Surrogate-model predictions (not calculations)

[ML-DFT-r2SCAN] rhodium [#223], dilute Ca solute: enthalpy of dissolution of the solute from its elemental form = 0.47 eV
[ML-DFT-r2SCAN] La20Cu9O40 [I422], (001) surface: specific surface energy = 1.03 J/m²
[ML-DFT-r2SCAN] amorphous Sb74Y26 oxynitride with 11% N (remark: a learned potential made the glass): estimated bandgap energy with band tails included = 2.51 eV
[ML-DFT-r2SCAN] Fe7In3SrO16(101) surface [#4]: VBM depth below vacuum = 5.15 eV
[ML-DFT-r2SCAN] ZrW2C2 [Immm], (103) surface: vacuum work function = 3.93 eV
[ML-r2SCAN and r2SCAN+rVV10] SrZnSnS4 [Ama2]: high-frequency dielectric constant ε_∞ = 5.06
[ML-r2SCAN+rVV10] Al4IrGa3 [P4/mmm], (103) surface: vacuum work function = 4.36 eV
[ML-RPBE] PaAlCd2O6(001) surface [#14]: RPBE-calculated sulfur adsorption energy ΔE_S* = 0.69 eV
[ML-r2SCAN+rVV10 with HSE06 band edges] Cs2CaTe2 [Ibam], Ca on Cs's site, in the growth that favours it most (remark: further charges may be stable): E_form (E_F at midgap) = 0.37 eV
[ML-r2SCAN+rVV10 with HSE06 band edges] NiAs(10-10) [P6_3/mmc] on Ba2HfS4(001) [I4/mmm] (remark: this method failed a lab check): φ_Bn = -0.06 eV
[ML-r2SCAN+rVV10 with HSE06 band edges] Cmc21 ZrGeTe4(010) on R-3m Cs2O(10-14), fit 2: VBO (film relative to the substrate) = 0.21 eV
[ML-DFT-r2SCAN] Nb2NpKO8 [#164]: electron effective mass = 4.4 m_0
[ML-DFT-r2SCAN] Ca3Co2Cu2As4 [P-3m1]: formation energy = -0.76 eV/atom
[ML-DFT-r2SCAN] BaIrN2 [Pna21], (010) surface: VBM depth below vacuum = 2.67 eV
[an ML model of a dielectric-dependent hybrid with spin–orbit coupling] β-Al0.25Ga1.75O3/β-Al1.25In0.25Ga0.5O3 on β-Al1.5Ga0.5O3(−201) (remark: this method failed a lab check): VBO (first layer relative to the second layer) = 0.03 eV
[ML-DFT-r2SCAN] Ti2CaO5 [#63]: ε_∞ (r2SCAN) = 4.66
[ML-DFT-r2SCAN] Lu5Si3 on top of GaN(0001): interfacial energy γ = -0.45 J/m²
[ML-DFT-HSE06] PbFrF5 [#74]: high-frequency dielectric constant ε_∞ = 2.24
[ML-DFT-HSE06] WBa3N4(211) surface [#217], from the bulk band edges: VBM depth below vacuum = 2.54 eV
[an ML model of a dielectric-dependent hybrid with spin–orbit coupling] interface of Ba0.5Pb0.5Zr0.5Ge0.5O3 with LaAl0.5Sc0.5O3 grown on AgNbO3(001) (remark: this method failed a lab check): VBO (first layer relative to the second layer) = 0.54 eV
[ML-DFT-r2SCAN] Sr4Mg2SiAg3Sn2 [#6]: estimated electronic band gap = 0.00 eV
[ML-DFT-r2SCAN] ZnPt9Mg2 [#123]: intraband plasma frequency = 5.44 eV
[ML-DFT-r2SCAN] CoGaTaTi3(13-1) surface [#5]: specific surface energy = 2.25 J/m²
[ML-DFT-r2SCAN] Zr3Ca2Ba2Te2O18 [#13]: hole effective mass = 5.0 m_0